Hf3Te2(001) [I4/mmm]/ZrSiO4(110) [I41/amd] by ML-r²SCAN+rVV10 (remark: this method failed a lab check) → work of separation W_sep 0.28 J/m2
R-3 ZnSnF6(01-12) on Fm-3m NiSi2(111) by ML-r²SCAN+rVV10 (remark: this method failed a lab check) → work of separation W_sep 0.64 J/m2
SiO2(10-10) [P3221]/Y2Ti2O7(110) [Fd-3m] by ML-r²SCAN+rVV10 (remark: this method failed a lab check) → work of separation W_sep 2.22 J/m2
ZrO2(001) [P42/nmc]/InSb(100) [F-43m] by ML-r²SCAN+rVV10 (remark: this method failed a lab check) → work of separation W_sep 0.50 J/m2